Estimates, from a fitted model

Columns: ML-estimated ΔH_f [eV atom⁻¹]; ML-estimated melting point T_m [K]
Al3Os is -0.48, 1753
BaI$_2$(H$_2$O)$_2$ is -1.40, 650
Ti$_{4.6}$Zr$_{0.4}$Sn$_3$ is -0.50, 1828
Sr$_4$Ga$_2$SnO$_5$ is -2.35, 1527
Sc$_5$Tl$_3$ is -0.46, 1584
In$_{0.48}$Pd$_{1.52}$ is -0.48, 1585
CuGe$_2$ is 0.02, 744
Sn$_3$Ir is -0.30, 1264
Ca(HS)$_2$ is -1.09, 847
cadmium sulfite is -1.43, 976
LaSP is -1.83, 1866
YbRu is -0.29, 1623
monoclinic LiGaH$_4$ (P2$_1$/c) is -0.14, 330
BF is -1.80, 186
Eu2H3I is -1.05, 1103
TbH$_3$ is -0.63, 1385
cubic CeSc (Pm$\bar{3}$m) is -0.08, 1151
HfAl1.56Zn1.44 (Pm-3m) is -0.45, 1582
Al$_{0.1}$Ga$_{0.9}$N is -0.81, 2146
ZnBr is -0.95, 637
ZnBi$_2$O$_4$ is -1.36, 1150
In$_3$Mn$_2$ is -0.06, 974
ScSe$_2$ is -1.54, 1594
CoHoRbS$_3$ is -1.55, 1457